Estimates from a network trained on simulations for materials that may not exist (not calculations)

* PbCaO₂ [P2₁/c, #14], temperature: 300: ML-r²SCAN+rVV10 mean κ_lat at 300 K with no phonon–isotope scattering (r2SCAN phonon BTE) 3.3 W/(m·K)
* Mo₂CuTmO₈ [I4̄, #82]: ML-DFT (r2SCAN) (remark: without LO-TO splitting) highest Γ-point phonon frequency 861 cm⁻¹
* P-4m2 CdZnTe2(100) [zincblende (110)] on Pm-3n Cr3Si(100): ML-r²SCAN+rVV10 (remark: this method failed a lab check) work of separation 1.85 J m-2
* Al–La–Si–O–N glass (35.6 at.% Al, 3.8 at.% La, 3 at.% Si, 42.6 at.% O and 15 at.% N): ML-DFT (r2SCAN) (remark: a learned potential made the glass) static dielectric constant 10.7
* amorphous Ge59P7Sb5S29: ML-r²SCAN with HSE06's shift (remark: a learned potential made the glass; this method failed a lab check) predicted Tauc gap energy E_T 0.47 eV
* Yb4Sn2C [P31m]: ML-DFT (r2SCAN) shear modulus 30.1 GPa
* Mo₃Ga(110) (Pm3̄n)/CaWO₄(112) (I4₁/a) Schottky contact, fit 3: ML-r²SCAN+rVV10 with HSE06 band edges (remark: this method failed a lab check) n-SBH 0.90 eV
* Pnma BeAl2O4(101) on I-42d ZnGeAs2(110), fit 2: ML-r²SCAN+rVV10 with HSE06 band edges valence band step from ZnGeAs₂ to BeAl₂O₄ -3.84 eV
* Ca₂NI [R3̄m, #166]: ML-DFT (r2SCAN) ε_inf 5.06
* potassium superoxide (KO₂) [Immm, #71]: ML-DFT (r2SCAN) shear modulus 11.9 GPa
* Ag2AlSbS4 [P1]: ML-GW (G0W0@r²SCAN) predicted VBM–CBM gap 2.25 eV
* RhO₂/O-terminated diamond(001): ML-r²SCAN with HSE06 band edges (remark: this method failed a lab check) n-SBH 3.05 eV
* MoZnCa₂O₆ [I4/m, #87]: ML-DFT (r2SCAN) hole eff. mass 1.75 m_e
* AcTlTe₂S₈ [I4̄, #82], neutral Tl-site vacancy, Tl-rich: ML-DFT (r2SCAN) formation energy E_f 1.61 eV
* crystalline TaWN₂/a-HfO₂ gate stack, with 7 interfacial O atoms per nm²: ML-DFT (r2SCAN) (remark: a learned potential made the glass) rigid work of separation 4.32 J m-2
* TaB₂/diamond(111): ML-DFT (r2SCAN) interfacial energy 3.11 J m-2